Calculated results with some random noise added

According to approximate HSE06, C occupying one O site and C on the O sublattice on neighbouring sites in Hf0.5Zr0.5O2 in hafnia's polar orthorhombic form, with Hf and Zr in alternate (001) planes (remark: a level of C_O–C_O may be missing) has a charge transition level (-2/-4) below the conduction band minimum of 0.97 eV.